Surrogate-model predictions

compound	method	remark	work of separation [J/m²]
P21/c Ba2Bi2O5(100) deposited on Pna21 ZnCl2(100)	ML-predicted r2SCAN+rVV10	-	1.13
Zr(0001) on HfC(001) (rock salt structure)	ML-predicted r2SCAN+rVV10	this method has passed no lab check, and failed one on pairs that react	3.08